A fitted model's guesses for materials that may not exist (not first-principles results).

AuGaCr₄S₈ [F-43m, no. 216] by ML-r2SCAN and HSE06 -> optical permittivity ε_opt 9
TiNbTl₂CuO₆ [P-1, no. 2] by ML-HSE06 hybrid DFT -> optical permittivity ε_opt 5.5
Sr₂GaNbO₆ [C2/m, no. 12] by ML-HSE06 hybrid DFT -> optical permittivity ε_opt 4.2
Hf₂ZrO₆ [I-42d, no. 122] by ML-r2SCAN meta-GGA -> r2SCAN electronic dielectric constant 4.8
LuPaMo₆PbO₁₆ [P2₁, no. 4] by ML-r2SCAN meta-GGA -> optical permittivity ε_opt 7.5
C₁₇H₁₇BrO₄ [P-1, no. 2] by ML-HSE06 hybrid DFT -> optical permittivity ε_opt 2.8
Sr₉P₄S₁₅ [R3m, no. 160] by ML-HSE06 hybrid DFT -> optical permittivity ε_opt 4.5
NaMnO₂ [I4₁/amd, no. 141] by ML-HSE06 hybrid DFT -> optical permittivity ε_opt 3.9
MnWO4 [P2/c] by ML-PBEsol+U -> optical permittivity ε_opt 5.4
CaInMnF6 [P312] by ML-HSE06 hybrid DFT -> optical permittivity ε_opt 2.3
MgCr₂O₄ [Cmcm, no. 63] by ML-HSE06 hybrid DFT -> optical permittivity ε_opt 4.6
AuInP₂Se₆ [P-31c, no. 163] by ML-HSE06 hybrid DFT -> optical permittivity ε_opt 7.8
SrAg₂GeTeSe₃ [P1, no. 1] by ML-r2SCAN and r2SCAN+rVV10 -> optical permittivity ε_opt 8
Gd₃Lu₄ScH₈O₈ [P-4m2, no. 115] by ML-r2SCAN and HSE06 -> optical permittivity ε_opt 4.3
C₁₄H₁₇NO₂S₃ [P-1, no. 2] by ML-r2SCAN meta-GGA -> r2SCAN electronic dielectric constant 3.1
La₅NpRuO₁₃ [R-3m, no. 166] by ML-r2SCAN meta-GGA -> optical permittivity ε_opt 5.5
Ba₃Fe₂MoO₉ [C2/m, no. 12] by ML-r2SCAN+U and HSE06 -> optical permittivity ε_opt 5.3
Ba2RuH6 [Fm-3m] by ML-HSE06 hybrid DFT -> optical permittivity ε_opt 4.0
BaAg2SnSe4 [I222] by ML-r2SCAN and r2SCAN+rVV10 -> optical permittivity ε_opt 7.2
KBaCuH₄ [P1, no. 1] by ML-r2SCAN meta-GGA -> optical permittivity ε_opt 4.1
SeO [P2₁2₁2₁, no. 19] by ML-r2SCAN and r2SCAN+rVV10 -> optical permittivity ε_opt 4.9
CsAcTiS4 [P21/m] by ML-r2SCAN meta-GGA -> r2SCAN electronic dielectric constant 4.4
Ba₃RaCa₂Ge₂Se₈ [R3, no. 146] by ML-r2SCAN and r2SCAN+rVV10 -> optical permittivity ε_opt 6.0
Cd₅Ga₂Se₂S₆ [C2/c, no. 15] by ML-r2SCAN meta-GGA -> r2SCAN electronic dielectric constant 5.7
Ag₄Ti₃O₈ [R32, no. 155] by ML-HSE06, on the structure from r2SCAN+U -> optical permittivity ε_opt 5.7
CsHSe₂O₆F₂ [C2/c, no. 15] by ML-HSE06 hybrid DFT -> optical permittivity ε_opt 2.3
C₁₃H₁₆N₆O [P-1, no. 2] by ML-r2SCAN meta-GGA -> r2SCAN electronic dielectric constant 2.9
Sb₂Te₃ [P2₁/c, no. 14] by ML-r2SCAN meta-GGA -> r2SCAN electronic dielectric constant 19
K₆CoS₄ [P6₃mc, no. 186] by ML-HSE06 hybrid DFT -> optical permittivity ε_opt 3.3
Na₃InSe₃ [Pnma, no. 62] by ML-r2SCAN meta-GGA -> r2SCAN electronic dielectric constant 4.6
YSbSe₃ [P2₁/m, no. 11] by ML-HSE06 hybrid DFT -> optical permittivity ε_opt 8
MnV₂AsPO₈ [C2, no. 5] by ML-r2SCAN+U and HSE06 -> optical permittivity ε_opt 3.8